Estimated by a model fitted to DFT

## cubic CsPbBr₃ (100) on cubic ZnGa₂O₄ (100)
ML-estimated r2SCAN+rVV10 results
work of separation: 1.09 J/m²

## Au (111) on Ti₂N (101) (anti-rutile structure)
ML-estimated r2SCAN+rVV10 results
remark: this method has passed no lab check, and failed one on pairs that react
work of separation: 3.04 J/m²

## Pm-3n Nb3Au(111) on Fm-3m Na2Se(111)
ML-estimated r2SCAN+rVV10 results
remark: this method failed a lab check: work of separation
work of separation: 0.97 J/m²

## orthorhombic Y₄C₅ (110) on trigonal Sb₂Te (0001)
ML-estimated r2SCAN+rVV10 results
work of separation: 1.01 J/m²

## tetragonal Nb₂₁S₈ (100) on tetragonal Nb₃B₂ (110)
ML-estimated r2SCAN+rVV10 results
work of separation: 4.17 J/m²

## P42/nmc HfO2(001) on Pm-3m CsPbCl3(100)
ML-estimated r2SCAN+rVV10 results
work of separation: 0.45 J/m²

## cubic SiC₂N₄ (100) on rhombohedral Ba₂PCl (101̄4)
ML-estimated r2SCAN+rVV10 results
work of separation: 0.85 J/m²

## P6/mmm LaGa2(10-12) on I-42d CdSnAs2(110)
ML-estimated r2SCAN+rVV10 results
remark: this method failed a lab check: work of separation
work of separation: 1.92 J/m²

## D022 NbGa₃ (101) on fcc Rh (111)
ML-estimated r2SCAN+rVV10 results
work of separation: 4.29 J/m²

## fcc Au (111) on hexagonal BeO (0001)A
ML-estimated r2SCAN+rVV10 results
remark: this method failed a lab check: work of separation
work of separation: 0.59 J/m²

## tetragonal ZnSnP₂ (110) on cubic InP (110)
ML-estimated r2SCAN+rVV10 results
work of separation: 1.73 J/m²

## Ti(0001) on NbSi2(11−21) (C40 structure)
ML-estimated r2SCAN+rVV10 results
remark: this method has passed no lab check, and failed one on pairs that react
work of separation: 4.37 J/m²

## cubic SrHg (111) on cubic SrTiO₃ (110)
ML-estimated r2SCAN+rVV10 results
remark: this method failed a lab check: work of separation
work of separation: 1 J/m²

## PbFCl-type LaSF (001) on tetragonal GeO₂ (100)
ML-estimated r2SCAN+rVV10 results
work of separation: 0.3 J/m²

## cubic GaSb (100) on orthorhombic GeS (100)
ML-estimated r2SCAN+rVV10 results
work of separation: 0.39 J/m²

## cubic LiZn (110) on chalcopyrite ZnSnSb₂ (110)
ML-estimated r2SCAN+rVV10 results
remark: this method failed a lab check: work of separation
work of separation: 1.54 J/m²

## P4/mmm FePt(100) on Fm-3m AgCl(100)
ML-estimated r2SCAN+rVV10 results
remark: this method failed a lab check: work of separation
work of separation: 1.49 J/m²

## trigonal Sc₂C (0001) on cubic Co₂MnSi (111)
ML-estimated r2SCAN+rVV10 results
work of separation: 3.57 J/m²

## Fd-3m Bi2Ru2O7(111) on P-3m1 PdTe2(0001)
ML-estimated r2SCAN+rVV10 results
work of separation: 0.78 J/m²

## hexagonal Zr (101̄1) on orthorhombic MgB₄ (101)
ML-estimated r2SCAN+rVV10 results
remark: this method failed a lab check: work of separation
work of separation: 3.11 J/m²

## cubic ErSb (100) on hexagonal Co (101̄1)
ML-estimated r2SCAN+rVV10 results
work of separation: 2.38 J/m²

## Fm-3m Cu(111) on P63/mmc Be(0001)
ML-estimated r2SCAN+rVV10 results
work of separation: 3.47 J/m²

## cubic NdSe (100) on trigonal MgI₂ (0001)
ML-estimated r2SCAN+rVV10 results
remark: this method failed a lab check: work of separation
work of separation: 0.31 J/m²

## tetragonal TiGa₃ (112) on trigonal SiO₂ (101̄0)
ML-estimated r2SCAN+rVV10 results
remark: this method failed a lab check: work of separation
work of separation: 2.67 J/m²

## Fm-3m Co(110) on Pm-3m TmTl(110)
ML-estimated r2SCAN+rVV10 results
work of separation: 3.1 J/m²

## Pnma TiSi(001) on Pm-3m Ni3Si(110)
ML-estimated r2SCAN+rVV10 results
work of separation: 4.01 J/m²

## R-3m Bi4Se3(0001) on P-3m1 AgScSe2(10-12)
ML-estimated r2SCAN+rVV10 results
remark: this method failed a lab check: work of separation
work of separation: 0.42 J/m²

## P213 PtAl(100) on Pnma TiB(001)
ML-estimated r2SCAN+rVV10 results
work of separation: 3.29 J/m²

## Hf (0001) on WO₃ (001) (monoclinic tungsten trioxide structure)
ML-estimated r2SCAN+rVV10 results
remark: this method failed a lab check: a work of adhesion's change between two substrates
work of separation: 3.23 J/m²

## cubic DyH₂ (110) on β-Ag₂MoO₄ (110)
ML-estimated r2SCAN+rVV10 results
remark: this method failed a lab check: work of separation
work of separation: 2.58 J/m²

## tetragonal TiAlN₂ (001) [rock salt (100)] on hexagonal NbN (101̄2)
ML-estimated r2SCAN+rVV10 results
work of separation: 3.74 J/m²

## monoclinic YTaO₄ (001) on rock-salt NaH (100)
ML-estimated r2SCAN+rVV10 results
work of separation: 0.71 J/m²